ZnTcO₄ in P2/c, #13, Zn diffusing interstitially, ion charge: 2, path: the easiest | ML-HSE06 on a learned potential's paths | migration energy barrier: 0.45 eV
Hf4H5 in I4/m, H migration by the vacancy mechanism, path: the easiest | ML-r²SCAN on a learned potential's paths | migration energy barrier: 1.12 eV
Ca₄ScO(FeO₃)₃ in Cm, #8, Ca vacancy diffusion, ion charge: 2, path: the easiest | ML-HSE06 on a learned potential's paths | migration energy barrier: 1.03 eV
RbSi₂ in P2₁/c, #14, Rb diffusing interstitially, path: the easiest | ML-r²SCAN on a learned potential's paths | migration energy barrier: 0.23 eV
BaAu₂O₂ in I4₁/amd, #141, Ba diffusing interstitially, ion charge: 2, path: the easiest | ML-HSE06 on a learned potential's paths | migration energy barrier: 0.48 eV
SrRu₂O₆ in P3̄1m, #162, Sr vacancy diffusion, ion charge: 2, path: the easiest | ML-HSE06 on a learned potential's paths | migration energy barrier: 2.18 eV
HgBe₃Te₄ in P4̄3m, #215, Hg diffusing interstitially, ion charge: 2, path: the easiest | ML-r²SCAN+rVV10 on a learned potential's paths | migration energy barrier: 0.38 eV
LiInO2 in R-3m, Li migration by the interstitial mechanism, charge: 1, path: the easiest | ML-r²SCAN on a learned potential's paths | migration energy barrier: 0.35 eV
NiWO4 in P2/c, Ni migration by the vacancy mechanism, charge: 2, path: the easiest | ML-r²SCAN+U on a learned potential's paths | migration energy barrier: 1.94 eV
Gd16O23 in P1, O migration by the vacancy mechanism, charge: -2, path: the easiest | ML-r²SCAN on a learned potential's paths | migration energy barrier: 1.26 eV
Ba₅Ta₄O₁₅ in P3̄c1, #165, Ba vacancy diffusion, ion charge: 2, path: the easiest | ML-r²SCAN on a learned potential's paths | migration energy barrier: 0.94 eV
WO₂ (tungsten dioxide) in P4₂/mnm, #136, O vacancy diffusion, path: the easiest | ML-r²SCAN on a learned potential's paths | migration energy barrier: 1.67 eV
YFeSc₂O₆ in Ibca, #73, Y vacancy diffusion, ion charge: 2, path: the easiest | ML-HSE06 on a learned potential's paths | migration energy barrier: 2.10 eV
La₃RhPd₂Sb₃ in P6̄2m, #189, La vacancy diffusion, path: the easiest | ML-r²SCAN on a learned potential's paths | migration energy barrier: 2.11 eV
In7AlO12 in C2/c, O migration by the vacancy mechanism, charge: -2, path: the easiest | ML-HSE06 on a learned potential's paths | migration energy barrier: 0.95 eV
MgSiP₂ (magnesium silicon phosphide) in I4̄2d, #122, Mg diffusing interstitially, ion charge: 2, path: the easiest | ML-r²SCAN on a learned potential's paths | migration energy barrier: 0.31 eV
ZnTi₂O₄ in Cmcm, #63, Zn vacancy diffusion, ion charge: 2, path: the easiest | ML-r²SCAN+U on a learned potential's paths | migration energy barrier: 0.79 eV
Zn (zinc) in P6₃/mmc, #194, Zn vacancy diffusion, path: the easiest | ML-r²SCAN on a learned potential's paths | migration energy barrier: 0.22 eV
Li₂Y₂FeS₅ in C2/m, #12, Y diffusing interstitially, ion charge: 1, path: the easiest | ML-r²SCAN on a learned potential's paths | migration energy barrier: 1.53 eV
ZrNF (zirconium nitride fluoride) in R3̄m, #166, F diffusing interstitially, ion charge: -1, path: the easiest | ML-HSE06 on a learned potential's paths | migration energy barrier: 0.85 eV
SrIrZn₃ in P1̄, #2, Sr vacancy diffusion, path: the easiest | ML-r²SCAN on a learned potential's paths | migration energy barrier: 0.99 eV
BaSn2(OH)6 in P-4m2, Ba migration by the interstitial mechanism, charge: 2, path: the easiest | ML-HSE06 on a learned potential's paths | migration energy barrier: 0.93 eV
Fe5S4 in I4/m, S migration by the vacancy mechanism, path: the easiest | ML-r²SCAN on a learned potential's paths | migration energy barrier: 1.41 eV
ZnGa2Te4 in I-4, Te migration by the interstitial mechanism, path: the easiest | ML-HSE06 on a learned potential's paths | migration energy barrier: 0.41 eV